Learned estimates of DFT results for possibly hypothetical materials (not first-principles results)

NaPaO3 (space group R-3c) | ML-DD-r2SCANH with spin-orbit coupling | estimated band gap 5.95 eV